Approximate values: calculated results with some random noise added.

In this work, the binding energy (positive if they attract) (Sr_Zr(-2) + F_i(-1) → Sr_Zr–F_i(-3)) for the Sr-F pair (Sr(Zr)–Fᵢ) in monoclinic ZrO₂ (P2₁/c) (remark: Sr_Zr–F_i can rearrange into a lower defect; F_i can rearrange into a lower defect) at the approximate PBE0 level is about 0.5 eV.
If approximate r2SCAN is used for GaP on Si(001) with Se incorporated on Si sites at the interface (impurity sheet density 0.84×10¹⁴ cm⁻²), the resulting segregation energy (from the interior of Si) is -0.12 eV.
Within approximate r2SCAN with HSE06 band edges, the electron barrier for the W/AlSb(001) metal-semiconductor junction (remark: this method failed a lab check: a barrier's change between two contacts on one III–V crystal; this method failed a lab check: a barrier's change between two nitrides or other such compounds on Si or Ge) comes to about 0.72 eV.
Applied to the As-vacancy pair (As(Si)–V(Si)) in 4H-SiC (P6₃mc) (remark: As_Si–v_Si(0) can rearrange into a lower defect; As_Si–v_Si can rearrange into a lower defect), approximate r2SCAN gives the transition level above valence band (0/-1) as about 1.24 eV.
In approximate HSE06, the transition level below conduction band (-1/-3) associated with the C-H pair (C(O)–Hᵢ) in Hf1 O4 Zr1 (Pc, ordered mixed crystal) is 1.03 eV.
Note that the approximate r2SCAN+rVV10 with HSE06 band edges electron barrier for the Al(111)/Si₂N₂O(100) contact (remark: this method failed a lab check: a barrier's change between two metals on one substrate) is about 3.28 eV.
For the shift of the electron barrier for the B-doped a-Ti₀.₅₀Si₀.₅₀/Si contact (sample 23, dopant on Si site 1 in plane 2, with 4 Si neighbors), the approximate r2SCAN (Ansatz, on VASP's structure, k points: 4) value is 0.2 eV.
For H diffusing interstitially in monoclinic HfO₂ (P2₁/c, q=-1) (remark: The r2SCAN search in the smaller supercell gave a path whose top lies 0.5 eV above this path's highest saddle in that same cell), the migration barrier (within the (1 0 0) plane) at the approximate r2SCAN level of theory is 1.9 eV.
For R-3 ZnGeO3(0001) on F-43m CdS(111)A, the valence offset (film less substrate) expected from approximate r2SCAN+rVV10 with HSE06 band edges is about -0.74 eV.
Entry for B in W at 600 K: approximate r2SCAN free energy of segregation to grain boundaries = -3.8 eV.
Within the approximate r2SCAN+rVV10 approximation, the work of separation for a RbPrSe₂(101̄4)/B₆As(101̄1) junction takes the value about 1.2 J/m².
[approximate r2SCAN+rVV10 with HSE06 band edges] The valence offset (film less substrate) for the Tm₂O₂S(011̄1)/BaMoO₄(101) heterojunction (remark: 4f levels left out) is 2.94 eV.
